* Mo(110) on MgO(110) (rock salt structure): ML-r2SCAN+rVV10 (remark: this method failed a lab check) reversible work per unit area to separate the interface into two free surfaces 2.2 J m⁻²
* SrCuAl (space group P4/nmm): ML-r2SCAN meta-GGA predicted Eg 0.0 eV
* Ag4SiO4 (space group P4_2/n), P atom occupying a Si lattice site: ML-r2SCAN with HSE06 band edges (remark: further charges may be stable) donor level (0/1+) above Ev 1.7 eV
* Bi2In6Tl (space group P4/mmm): ML-r2SCAN+rVV10 bare plasma frequency ωpl 6.0 eV